Surrogate-model predictions

α-quartz silica (P3$_{2}$21, No. 154), calcium–hydrogen complex (Ca$_\text{Si}$–H$_\text{i}$) / ML-HSE06 / E$_{b}$ (positive = bound) for E$_{F}$ at midgap: 3.71 eV
β-gallium oxide, Ta$_\text{i}$ diffusion, q=+2 / ML-predicted r²SCAN / migration barrier: 1.13 eV
gallium arsenide, carbon–silicon complex (C$_\text{Ga}$–Si$_\text{As}$) / ML-HSE06 / E$_{b}$ (positive = bound) for neutral defects: 2.22 eV
monoclinic ZrO2 (P21/c), interstitial Na next to interstitial O / surrogate HSE06 / E$_{b}$ (positive = bound) for Na$_\text{i}^{•}$ + O$_\text{i}^{•}$ ⇌ (Na$_\text{i}$–O$_\text{i}$)$^{••}$: -0.01 eV